Rough figures, taken from calculations and perturbed at random

Formula  System  Method  Migration enthalpy (along [0 0 1]) [eV]
HfO2  0 state of Co in interstitial configuration, polar orthorhombic, unpaired electrons: 1  approximate HSE06  1.61